Surrogate-model predictions

crystal, symmetry, case, theory, remark, result
AgAlSiSe4, I-4, -, ML-r2SCANh, -, static dielectric constant 8
LaIr5 on Cd2SeTe(001), -, -, ML-r2SCAN, -, interface energy -0.6 J/m²
BaSnS3, Amm2, -, ML-r2SCAN+rVV10, -, mean lattice thermal conductivity with one isotope of each element at 300 K by the Boltzmann equation in r2SCAN 1.8 W/(m K)
ScSi on GaSb(110), -, -, ML-r2SCAN, -, interface energy 0.4 J/m²
single-layer PbI2/Zn(10-10) interface, -, -, ML-r2SCAN+rVV10, -, unrelaxed work of separation 0.3 J/m²
TiV2Se4, C2/m, -, ML-PBEsol, -, phonon-limited resistivity at 300 K 159 μΩ cm
Sn, R-3m, hafnium dissolved at low concentration, ML-r2SCAN+rVV10, -, heat of solution from its element 1.5 eV
Mg3Cr3FeF18, R3, -, ML-r2SCAN+U and HSE06, -, static dielectric constant 5.5
Sn solute in Au at 800 K, -, -, ML-r2SCAN, -, free energy of segregation to grain boundaries -0.3 eV
PbSnTe2, R3m, "N on Te's site, in the growth that favours it most", ML-r2SCAN+rVV10 with HSE06 band edges, further charges may be stable, formation energy with Fermi level in mid gap 2.4 eV
amorphous As11Se57Si18Te14, -, -, ML-r2SCAN, a learned potential made the glass, static dielectric constant 9
"antifluorite Na2O(111)/orthorhombic RuSb2(010), coincidence cell 2", -, -, ML-r2SCAN+rVV10, this method failed a lab check, work of separation 0.4 J/m²
Zr3ZnBi3, C2/m, (100) surface, ML-r2SCAN, -, surface energy 0.6 J/m²
Sr6Mn2O, P4/m, -, ML-r2SCAN, -, predicted band gap 0.0 eV
GdBiSc2O8, I-4m2, -, ML-r2SCAN+rVV10, -, bulk modulus 162 GPa
Nb2CSe2, P6_3mc, "neutral selenium vacancy, Se-rich", ML-r2SCAN, -, formation energy 2.9 eV
C7H8ClN3O4S2, P2_1, -, ML-r2SCAN+rVV10, -, bulk modulus 14 GPa
TaZrTe4 bilayer, -, -, ML-r2SCAN+rVV10, this method failed a lab check, work of separation 0.36 J/m²
amorphous Ti44Si34Ge16Ba6 oxide, -, -, ML-r2SCAN+rVV10, a learned potential made the glass, density 3.4 g/cm³
Nb in W at 500 K, -, -, ML-r2SCAN, -, free energy of segregation to grain boundaries -0.4 eV
Hf3Rh5/AlP(001) metal-semiconductor junction, -, -, ML-r2SCAN with HSE06 band edges, this method failed a lab check, electron barrier 0.7 eV
Cr2W10N13(201) surface, P4/mbm, -, ML-r2SCAN, -, surface energy 2.5 J/m²
"monoclinic TaTe2(20-1)/trigonal SiO2(10-11), coincidence cell 2", -, -, ML-r2SCAN+rVV10, this method failed a lab check, work of separation 0.7 J/m²
interface between Pb(001) and thortveitite-type Sc2Si2O7(111), -, -, ML-r2SCAN+rVV10 with HSE06 band edges, -, electron barrier 2.1 eV